Machine-learning estimates, not calculations

According to estimated r²SCAN+rVV10, L12 NbRh3(100) on rhombohedral BaTiO3(11-20) (remark: this method failed a lab check: work of separation) has an ideal work of separation of 1.86 J/m^2.
At the estimated r²SCAN+rVV10 level, Bi(0001) in contact with MgWO4(−111) (remark: this method failed a lab check: a work of adhesion's change between two substrates) shows an ideal work of separation of 0.33 J/m^2.
At the estimated r²SCAN+rVV10 level, orthorhombic TlF3(010) on trirutile MgSb2O6(100) shows an ideal work of separation of 1.72 J/m^2.
At the estimated r²SCAN+rVV10 level, cubic TaN(100) on monoclinic SrGeO3(10-1) (remark: this method failed a lab check: work of separation) shows an ideal work of separation of 1.07 J/m^2.
At the estimated r²SCAN+rVV10 level, hexagonal Nb4AlC3(0001) on perovskite NdScO3(100) (remark: this method failed a lab check: work of separation) shows an ideal work of separation of 2.21 J/m^2.
At the estimated r²SCAN+rVV10 level, I4/mmm WSi2(001) on Pm-3m SrZrO3(100) (remark: this method failed a lab check: work of separation) shows an ideal work of separation of 1.62 J/m^2.
According to estimated r²SCAN+rVV10, monoclinic Pd7Se2(10-1) on orthorhombic GeS(001) (remark: this method failed a lab check: work of separation) has an ideal work of separation of 1.42 J/m^2.
According to estimated r²SCAN+rVV10, hcp Er(10-10) on tetragonal FePt(101) has an ideal work of separation of 3.7 J/m^2.
At the estimated r²SCAN+rVV10 level, tetragonal PdHg(111) on cubic LaN(100) (remark: this method failed a lab check: work of separation) shows an ideal work of separation of 1.87 J/m^2.
According to estimated r²SCAN+rVV10, L10 NbIr(101) on tetragonal Cr5B3(112) has an ideal work of separation of 5.05 J/m^2.
At the estimated r²SCAN+rVV10 level, fcc Cu(110) on cubic KHgF3(110) (remark: this method failed a lab check: work of separation) shows an ideal work of separation of 1.98 J/m^2.
At the estimated r²SCAN+rVV10 level, cubic Nb3Al2C(100) on cubic NbC(100) shows an ideal work of separation of 3.19 J/m^2.
At the estimated r²SCAN+rVV10 level, monoclinic TiO(20-1) on cubic SrCl2(111) (remark: this method failed a lab check: work of separation) shows an ideal work of separation of 0.43 J/m^2.
According to estimated r²SCAN+rVV10, monoclinic MoO2(10-1) on orthorhombic CaAg(001) has an ideal work of separation of 1.81 J/m^2.
At the estimated r²SCAN+rVV10 level, Nb(110) in contact with bixbyite-structured In2O3(110) (remark: this method failed a lab check: a work of adhesion's change between two substrates) shows an ideal work of separation of 3.29 J/m^2.
At the estimated r²SCAN+rVV10 level, hexagonal Tm(0001) on cubic Rb2TeCl6(111) (remark: this method failed a lab check: work of separation) shows an ideal work of separation of 2.18 J/m^2.
At the estimated r²SCAN+rVV10 level, rhombohedral RbErS2(0001) on tetragonal CuInSe2(110) shows an ideal work of separation of 0.25 J/m^2.
According to estimated r²SCAN+rVV10, Pm-3m FeCo(110) on Pnma LaAsTe(101) (remark: this method failed a lab check: work of separation) has an ideal work of separation of 1.44 J/m^2.
At the estimated r²SCAN+rVV10 level, orthorhombic AuSn4(010) on rhombohedral Ba2PCl(10-14) (remark: this method failed a lab check: work of separation) shows an ideal work of separation of 0.93 J/m^2.
At the estimated r²SCAN+rVV10 level, cubic ZrMo2(111) on tetragonal CsN3(110) (remark: this method failed a lab check: work of separation) shows an ideal work of separation of 0.95 J/m^2.
According to estimated r²SCAN+rVV10, cubic NaBr(110) on hexagonal SrCuAs(10-10) has an ideal work of separation of 0.43 J/m^2.
According to estimated r²SCAN+rVV10, P63/mmc WSe2(0001) on Pa-3 PtAs2(110) has an ideal work of separation of 0.34 J/m^2.
At the estimated r²SCAN+rVV10 level, D03 Fe3Al(100) on trigonal BaMg2Bi2(0001) (remark: this method failed a lab check: work of separation) shows an ideal work of separation of 1.5 J/m^2.
At the estimated r²SCAN+rVV10 level, hexagonal NbSi2(10-10) on tetragonal Ti5Si4(101) shows an ideal work of separation of 3.56 J/m^2.